Values estimated by a neural network (not first-principles results):

MoSe$_{3}$Y (Pnma) was studied in ML-r2SCAN+U, where its phonon band center equals 152 cm⁻¹.
GeO$_{2}$Sr (Pm) was studied in ML-r²SCAN, where its phonon band center equals 273 cm⁻¹.
Within ML-r²SCAN, B$_{2}$CaGeO$_{6}$ (C2/c) is found to have a phonon band center of 555 cm⁻¹.
Within ML-r2SCAN+rVV10, Ca2SrAl2As4 (C2/m) is found to have a phonon band center of 176 cm⁻¹.
Within ML-r²SCAN, full-Heusler Co$_{2}$SnV is found to have a phonon band center of 184 cm⁻¹.
Within ML-r²SCAN, Ca3WO6 (C2) is found to have a phonon band center of 346 cm⁻¹.
Within ML-r²SCAN, AlFeIrTi (P4/mmm) is found to have a phonon band center of 250 cm⁻¹.
Within ML-r²SCAN, Ba$_{2}$IrO$_{6}$Sr (Fm-3m) is found to have a phonon band center of 282 cm⁻¹.
Within ML-r²SCAN, TiFeIrSn (F-43m) is found to have a phonon band center of 169 cm⁻¹.
AuGa$_{3}$Li$_{2}$Ni$_{5}$O$_{14}$ (Cc) was studied in ML-r2SCAN+U, where its phonon band center equals 383 cm⁻¹.
InNa$_{2}$S$_{4}$Tl (P6$_{3}$/m) was studied in ML-r²SCAN, where its phonon band center equals 164 cm⁻¹.
GeTe$_{4}$Zn$_{2}$ (Pnma) was studied in ML-r²SCAN, where its phonon band center equals 123 cm⁻¹.
Within ML-r2SCAN+U, PuCdGa2Ni3O12 (P212121) is found to have a phonon band center of 370 cm⁻¹.
Within ML-r2SCAN+rVV10, S$_{3}$SeWZr (P3m1) is found to have a phonon band center of 235 cm⁻¹.
RbFeF3 (I4/mcm) was studied in ML-r2SCAN+U, where its phonon band center equals 205 cm⁻¹.
Within ML-r²SCAN, BaO$_{21}$V$_{8}$ (P-1) is found to have a phonon band center of 402 cm⁻¹.